A fitted model's guesses for possibly hypothetical materials.

According to ML-r²SCAN+rVV10, C14H24Ag2F4O4S4 (#2) has an energy separation to the next conduction band of 0.11 eV.

According to ML-r²SCAN, Ti4Ca2O9F2 (#12) has an energy separation to the next conduction band of 0.08 eV.